Approximate values from a learned model for possibly hypothetical materials (not calculations).

* Cu3 Eu3 Ge3 In1 Te3 in P4/mmm, no. 123: ML-HSE06 estimated VBM–CBM gap 0.00 eV
* amorphous SiO2/HfO2 interface modified by an oxide layer of 50 at.% Ag and 50 at.% Lu on a cation basis: ML-r2SCAN (remark: a learned potential made the glass; this method failed a lab check; the HfO2 is largely crystalline) V_t shift -0.804 V